Estimates, from a fitted model

# ML-estimated C_33 [GPa]; ML-estimated thermal conductivity k [W/(cm K)]; ML-estimated characteristic Debye temperature [K]
CaH2S2: 25.7 0.071 280
CrLiNbPS7: 61 0.0167 280
CaPt3: 252 0.344 260
Nb5SiAu2: 290 0.086 280
FeIF: 39.2 0.0209 190
TaSb: 234 0.101 300
Mg0.91Mn0.09O2H2: 53 0.084 570
F2: 11.0 0.0233 160
Sr(HO)2: 35.5 0.081 340
YAsS4: 85 0.0243 270
NiBrH: 27.4 0.0328 200
Ge2Au: 147 0.184 240
In0.03Tl0.97: 53 0.368 80
CaIF: 20.7 0.0233 210
SrNi3I8: 26.1 0.0100 130
SiMo5N2: 478 0.158 470
holmium thiophosphate: 89 0.0204 270
Mg0.88Mn0.12O2H2: 56 0.067 560
BiFe0.94Cr0.06O3: 157 0.0307 300
AgGa0.9In0.1Se2: 69 0.0077 200
CoCrO2: 401 0.101 510
InH10CN3: 29.2 0.0201 270
Fe4B2PRh: 283 0.108 470
CuVO2: 440 0.050 450